{"formula": "glassy Hf₀.₆₅Sr₀.₁₈Si₀.₁₇O₁.₈₂", "xc": "ML-r2SCAN", "remark": "a learned potential made the glass", "low-frequency dielectric constant": 14.4}